Surrogate-model predictions

We ran surrogate HSE06 on the Ca_Ga-Hf_Ga pair in wurtzite GaN (P63mc) and found that its complex binding energy, Ca_Ga(-1) + Hf_Ga(+1) → Ca_Ga–Hf_Ga(0) is 0.57 eV. When Au on interstitial sites, q = +1 in ZrO2 (monoclinic) is calculated with ML-HSE06, the migration energy is 2.35 eV. When a complex of antimony at a gallium site and a V_O vacancy in β-Ga2O3 is calculated with surrogate HSE06 (remark: shallow levels aren't counted), the +1/0 level relative to the VBM is 3.43 eV. When fluorine replacing an arsenic atom paired with interstitial chromium in zinc-blende GaAs is calculated with ML-estimated HSE06, the binding energy of the +2 complex is 0.66 eV. When an extra, interstitial N atom beside substitutional N on the O sublattice in monoclinic HfO2 is calculated with ML-HSE06, the stabilization energy of the pair in N_O(-1) + N_i(-1) → N_O–N_i(-2) is -0.09 eV. We ran surrogate HSE06 on Li on the Si sublattice and Ge occupying one Si site side by side in beta-Si3N4 (remark: shallow levels aren't counted) and found that its -3/-5 level below the conduction band minimum is 0.04 eV. We ran ML-predicted HSE06 on the Mg_Si-Sb_Si pair in zircon-type HfSiO4 and found that its energy released by the reaction Mg_Si(-2) + Sb_Si(+1) → Mg_Si–Sb_Si(-1) is 0.68 eV. We ran estimated HSE06 on Zr on the Ga site next to a H_i interstitial in zinc-blende GaP and found that its energy lowering upon pairing, Zr_Ga(+1) + H_i(-1) → Zr_Ga–H_i(0) is 1.17 eV. When the V_S-F_i pair in 2H-WS2 (P63/mmc) is calculated with ML-predicted HSE06, the binding energy of the neutral pair is 0.78 eV. When P on Al's site next to W on Al's site in wurtzite AlN is calculated with surrogate HSE06, the energy released by the reaction P_Al(0) + W_Al(0) → P_Al–W_Al(0) is 1.12 eV. When I occupying one F site directly beside the Na_Ca substitutional defect in cubic CaF2 is calculated with ML-estimated HSE06, the binding energy of the pair in charge state +3 is 1.92 eV. When Zr on In's site next to interstitial Fe in bixbyite In2O3 is calculated with ML-HSE06, the binding energy (positive if they attract) (Fermi level at the host's own trapped hole's level) is -1.44 eV. We ran ML-HSE06 on As substituting for Hf paired with Ta in place of one Hf atom in HfZrO4 (Pc) (an ordered alloy) (remark: shallow levels aren't counted) and found that its -4/-6 ionization level above the VBM is 5.47 eV. When the Hf-on-Al substitution with one Ge atom in place of a host Al atom as its nearest neighbour in θ-Al2O3 is calculated with ML-estimated HSE06, the pair binding energy (Ge_Al(+1) + Hf_Al(+1) → Ge_Al–Hf_Al(+2)) is -0.5 eV. When interstitial Hf diffusion in SiC (P63mc) (4H, charge +1) is calculated with estimated HSE06, the diffusion barrier is 2.17 eV. We ran estimated HSE06 on a complex of substitutional Al on the Si sublattice and a vacant Si site in α-quartz SiO2 and found that its defect-pair binding energy for Al_Si(-1) + v_Si(-1) → Al_Si–v_Si(-2) is 0.69 eV. When the first-neighbour pair formed by H at an interstitial site and Sb on the Sn sublattice in litharge-type SnO is calculated with ML-estimated HSE06, the binding energy (Fermi level at the conduction band's bottom) is -0.15 eV. When the Ge_Ga–V_Ga complex, q = 0 in zinc-blende GaSb is calculated with ML-HSE06, the rate-limiting migration barrier is 1.76 eV. When a complex of the Br-on-O substitution and a single Cd atom replacing Sn at nearest-neighbour separation in rutile SnO2 is calculated with estimated HSE06 (remark: shallow levels aren't counted), the depth of the 0/-1 level below the CBM is 1.56 eV. When the Se_O substitutional defect next to Ti at a site normally held by Ge in tetragonal GeO2 is calculated with surrogate HSE06, the binding energy for Se_O(+2) + Ti_Ge(0) → Se_O–Ti_Ge(+2) is 0.18 eV. We ran surrogate HSE06 on the N-on-B substitution next to Sr occupying one B site in c-BN (remark: shallow levels aren't counted) and found that its ε(0/-1) above the valence band maximum is 3.47 eV. We ran ML-HSE06 on C occupying one O site and Sn on the La sublattice side by side in A-type La2O3 and found that its binding energy (attraction positive) for C_O(-1) + Sn_La(+1) → C_O–Sn_La(0) is 1.57 eV. When Fe on Be's site next to Ti on Be's site in alpha-BeO is calculated with ML-HSE06 (remark: shallow levels aren't counted), the +1/0 ionization level above the VBM is 5.28 eV.